Estimates for ideal, clean interfaces

Compound	Functional	Remark	Result
P-3m1 Sb2Te(0001) on I4/mmm Dy2O2Te(103)	surrogate r2SCAN+rVV10	this method failed a lab check: work of separation	work per unit area to separate the interface into two free surfaces 0.34 J m⁻²
film of orthorhombic ZrPtGe(001) on orthorhombic La4O4Se3(100)	surrogate r2SCAN+rVV10	this method failed a lab check: work of separation	work per unit area to separate the interface into two free surfaces 1.61 J m⁻²
film of hexagonal ZnS(10-10) [4H polytype] on monoclinic SrNb2O6(011)	surrogate r2SCAN+rVV10	-	work per unit area to separate the interface into two free surfaces 0.83 J m⁻²
film of cubic ZrW2(100) on cubic CuCl(100)	surrogate r2SCAN+rVV10	this method failed a lab check: work of separation	work per unit area to separate the interface into two free surfaces 3.14 J m⁻²
Au(111) on Bi2O3(−101) (bismite structure)	surrogate r2SCAN+rVV10	this method failed a lab check: a work of adhesion's change between two substrates	reversible work per unit area to separate the interface into two free surfaces 0.76 J m⁻²
film of hexagonal Ti3Al(10-10) on orthorhombic V3B4(001)	surrogate r2SCAN+rVV10	-	work per unit area to separate the interface into two free surfaces 5.04 J m⁻²
Fm-3m Co2MnAl(111) on Pm-3m TmAu(110)	surrogate r2SCAN+rVV10	-	work per unit area to separate the interface into two free surfaces 3.31 J m⁻²
film of tetragonal RuO2(110) on cubic TmIn3(110)	surrogate r2SCAN+rVV10	-	work per unit area to separate the interface into two free surfaces 3.2 J m⁻²
P63/mmc Cr2AlC(0001) on P-3m1 MgI2(0001)	surrogate r2SCAN+rVV10	this method failed a lab check: work of separation	work per unit area to separate the interface into two free surfaces 0.23 J m⁻²
film of tetragonal Mo5Ge3(110) on cubic Au(110)	surrogate r2SCAN+rVV10	-	work per unit area to separate the interface into two free surfaces 3.07 J m⁻²
film of tetragonal AgLaOS(001) on tetragonal BaWO4(001)	surrogate r2SCAN+rVV10	-	work per unit area to separate the interface into two free surfaces 0.67 J m⁻²
film of trigonal CaI2(0001) on rhombohedral YOF(0001)	surrogate r2SCAN+rVV10	-	work per unit area to separate the interface into two free surfaces 0.2 J m⁻²
Ga(010) bonded to TaN(10−11) (ε-TaN structure)	surrogate r2SCAN+rVV10	this method has passed no lab check, and failed one on pairs that react	reversible work per unit area to separate the interface into two free surfaces 2.19 J m⁻²
film of hexagonal BaAg5(0001) on trigonal ZrS2(0001)	surrogate r2SCAN+rVV10	this method failed a lab check: work of separation	work per unit area to separate the interface into two free surfaces 0.97 J m⁻²
film of hexagonal Ti2GaC(0001) on monoclinic Ta2O5(110)	surrogate r2SCAN+rVV10	this method failed a lab check: work of separation	work per unit area to separate the interface into two free surfaces 2.93 J m⁻²
I4/mmm NbPd3(101) on P-421m BaSe3(101)	surrogate r2SCAN+rVV10	this method failed a lab check: work of separation	work per unit area to separate the interface into two free surfaces 3.13 J m⁻²